However they are worded, all statements below give machine-learned estimates of the named method's results, not calculations or measurements. Some random noise has been added.

Note that the estimated r2SCAN+rVV10 relaxed separation work for Ta(110) on AlF3(10-10) (rhombohedral trifluoride structure) with S at an areal density of 8.3 nm^-2 trapped beneath the film (remark: this method failed a lab check: a work of adhesion's change between two substrates) is 0.33 J/m2.
Our estimated r2SCAN estimate of the film-substrate work of separation (including relaxation, with the impurity remaining on the surface where it is more stable) for an interface holding 4.2e14 S atoms per square centimetre between Nb(110) and Al2O3(11-20) (corundum structure) (remark: not checked against measurements) is 0.5 J/m2.
Question: For the interface between Nb(110) and ZrO2(210) (polar orthorhombic hafnia structure) containing an amount of Si equivalent to 0.20 ML (remark: this method failed a lab check: a work of adhesion's change between two substrates), what is the relaxed work of separation in estimated r2SCAN+rVV10? Answer: 1.7 J/m².
For a system consisting of the Zn(0001)/C-ended tungsten carbide-type WC(0001) junction incorporating 13.7 N atoms per square nanometre (remark: not checked against measurements), the estimated r2SCAN relaxed work of separation is 1.8 J/m2.
Modelling HfO2(210) (polar orthorhombic hafnia structure) coated with W(110), with Si at a dose of 6.1e14 cm^-2 at the boundary (remark: this method failed a lab check: a work of adhesion's change between two substrates) with estimated r2SCAN+rVV10, one finds that the relaxed film-substrate work of separation is 1.5 J/m2.
Here the work of separation for an interface holding P at an areal density of 9.2 nm^-2 between TiN(001) and Ti-ended 312 MAX-type Ti3SiC2(0001) (remark: this method has passed no lab check, and failed one on pairs that react) is given by estimated r2SCAN+rVV10 as 1.3 J/m².
Estimated interfacial work of separation for a film of Sn(100) on FeB-type TiSi(001) with an amount of Mn equivalent to 0.88 ML at the interface (remark: not checked against measurements) (estimated r2SCAN): 2.8 J/m2.
The table lists the estimated r2SCAN work of separation for an interface holding O at a dose of 9.8e14 cm^-2 between Sn(100) and MnP-type PtSi(111) (remark: not checked against measurements) as 0.3 J/m2.
